Rh2Pd4CrMn [I4/mmm, No. 139]; ML-DFT (r2SCAN); plasma frequency 4.30 eV
Pt36In8Nb3Ti [C2, No. 5]; ML-DFT (r2SCAN); plasma frequency 2.34 eV
VCo18MoPd2Rh2 [R3m]; ML-DFT (r2SCAN); plasma frequency 3.35 eV
Ag2Ba5 [C2/c, No. 15]; ML-DFT (r2SCAN); plasma frequency 1.41 eV
In3N [Imm2, No. 44]; ML-r2SCAN+rVV10; plasma frequency 5.34 eV
Ga3Al13CaBa3 [P-6, No. 174]; ML-DFT (r2SCAN); plasma frequency 3.55 eV
La2NiSc3Al4 [P-4m2]; ML-DFT (r2SCAN); plasma frequency 2.40 eV
Sc2NAs [P63/mmc, No. 194]; ML-DFT (r2SCAN); plasma frequency 2.95 eV
Pd5Fe3 [Amm2, No. 38]; ML-DFT (r2SCAN); plasma frequency 5.23 eV
Rh3PtSnFeBa [Cmm2, No. 35]; ML-DFT (r2SCAN); plasma frequency 2.57 eV
Zr2CoGa3 [Cm]; ML-DFT (r2SCAN); plasma frequency 2.22 eV
Nb9V3Zn2Ga4C6 [Cm]; ML-DFT (r2SCAN); plasma frequency 2.51 eV
Mo6HgV8Sc [I4/mmm, No. 139]; ML-DFT (r2SCAN); plasma frequency 3.47 eV
NiFeNb2 [P4mm, No. 99]; ML-DFT (r2SCAN); plasma frequency 4.13 eV
MnNiP4 [P2/m, No. 10]; ML-DFT (r2SCAN); plasma frequency 2.51 eV
Ir15V8Nb5Hf12 [R-3, No. 148]; ML-DFT (r2SCAN); plasma frequency 2.21 eV
Pt2Y4O [P21/m, No. 11]; ML-DFT (r2SCAN); plasma frequency 2.23 eV
BiSnInLa [Pmmm, No. 47]; ML-r2SCAN+rVV10; plasma frequency 6.51 eV
LaPt3Ga2 [P63/mmc]; ML-DFT (r2SCAN); plasma frequency 4.86 eV
InPtSc2 [P4/mmm, No. 123]; ML-DFT (r2SCAN); plasma frequency 4.66 eV
AgPt6V [P4/mmm, No. 123]; ML-DFT (r2SCAN); plasma frequency 4.41 eV
Co4MnTiGe2 [Amm2, No. 38]; ML-DFT (r2SCAN); plasma frequency 2.70 eV
Hf2Mg29Zn2Ga2Sb3 [C222]; ML-DFT (r2SCAN); plasma frequency 3.11 eV
Ba4AuMn [P4/mmm]; ML-r2SCAN+rVV10; plasma frequency 2.13 eV